Values estimated by a neural network for materials that may not exist (not calculations).

We ran ML-r2SCAN meta-GGA on La2Pd3CuIn4 [P-4m2] and found that its average interband ε₂ between 800 and 2500 nm is 34.6.
We ran ML-r2SCAN meta-GGA on Ba2Pd3In4Sn [Fmmm, No. 69] and found that its average interband ε₂ between 800 and 2500 nm is 40.8.
We ran ML-r2SCAN meta-GGA on Ru2ZnAl7 [P4mm, No. 99] and found that its average interband ε₂ between 800 and 2500 nm is 16.7.
When LaRh4Sn2 [P42/mnm, No. 136] is calculated with ML-r2SCAN meta-GGA, the average interband ε₂ between 800 and 2500 nm is 40.0.
We ran ML-r2SCAN meta-GGA on TiNbAu2 [Pmma, No. 51] and found that its average interband ε₂ between 800 and 2500 nm is 40.5.
We ran ML-r2SCAN+rVV10 on AlGeSe2 [I4/mmm] and found that its average interband ε₂ between 800 and 2500 nm is 7.1.
When Y2ScGa3SiGeRu [Amm2, No. 38] is calculated with ML-r2SCAN meta-GGA, the average interband ε₂ between 800 and 2500 nm is 24.4.
When TiPt2Cu [P4/mmm, No. 123] is calculated with ML-r2SCAN meta-GGA, the average interband ε₂ between 800 and 2500 nm is 21.7.
When In4Si [I4/m, No. 87] is calculated with ML-r2SCAN meta-GGA, the average interband ε₂ between 800 and 2500 nm is 71.0.
When CuSc2S4 [R-3c, No. 167] is calculated with ML-r2SCAN meta-GGA, the average interband ε₂ between 800 and 2500 nm is 6.0.
We ran ML-r2SCAN meta-GGA on Sc2PPd4N [Amm2, No. 38] and found that its average interband ε₂ between 800 and 2500 nm is 23.4.
When Mg3Hf2Ag3 [Pmmm, No. 47] is calculated with ML-r2SCAN meta-GGA, the average interband ε₂ between 800 and 2500 nm is 34.9.
We ran ML-r2SCAN meta-GGA on W2Cr3Si [P63/mmc, No. 194] and found that its average interband ε₂ between 800 and 2500 nm is 51.7.
We ran ML-r2SCAN meta-GGA on GdHo12Al5In2 [Cm, No. 8] and found that its average interband ε₂ between 800 and 2500 nm is 40.4.
We ran ML-r2SCAN meta-GGA on V4Mo3Cr [P4/mmm, No. 123] and found that its average interband ε₂ between 800 and 2500 nm is 40.2.
When Au3Rh [Pnma, No. 62] is calculated with ML-r2SCAN meta-GGA, the average interband ε₂ between 800 and 2500 nm is 52.4.